These calculated values have been blurred a little, so none is exact.

For reference, the approximate r2SCAN+rVV10 with HSE06 band edges conduction offset (film less substrate) for Pnma SrY₂O₄(001) grown on Fm3̄m SrSe(100) is about 0.36 eV.
If approximate r2SCAN+rVV10 with HSE06 band edges is used for Ibam SiSe₂(110) grown on C2/m In₂Si₂O₇(110), the resulting conduction offset (film less substrate) is -0.88 eV.
In the case of F4̄3m GaSb(110) grown on P2₁/c As₂Se₃(010), the conduction offset (film less substrate) from approximate r2SCAN+rVV10 with HSE06 band edges is about -0.7 eV.
For Cmc21 Si2N2O(110) on P21/c La2SiO5(010), we find the approximate r2SCAN+rVV10 with HSE06 band edges conduction offset (film less substrate) to be 0.7 eV.
Evaluating the conduction offset (film less substrate) for P3̄m1 CaMg₂N₂(0001) grown on I4̄2d AgGaTe₂(101) with approximate r2SCAN+rVV10 with HSE06 band edges gives about 2.40 eV.
We report the approximate r2SCAN+rVV10 with HSE06 band edges conduction offset (film less substrate) for R3̄m MgAl₂Se₄(0001) grown on Pmc2₁ ScAlN₂(010) [wurtzite (10-10)] as -2.97 eV.
According to approximate r2SCAN+rVV10 with HSE06 band edges, the conduction offset (film less substrate) for Fd3̄m C(100) grown on Cmc2₁ Cs₂Se₃(010) equals 2.1 eV.
For the conduction offset (film less substrate) for I4₁/amd Mg₂NF(001) grown on P6₃/mmc InGaO₃(112̄0), the approximate r2SCAN+rVV10 with HSE06 band edges value is 2.01 eV.
Density functional theory with approximate r2SCAN+rVV10 with HSE06 band edges puts the conduction offset (film less substrate) for I4₁/amd TiO₂(101) grown on Cmcm MgTi₂O₅(001) at -0.71 eV.
This section concerns C2/c Ta2O5(100) on P63/mmc WS2(0001), whose conduction offset (film less substrate) in approximate r2SCAN+rVV10 with HSE06 band edges is about 0.64 eV.
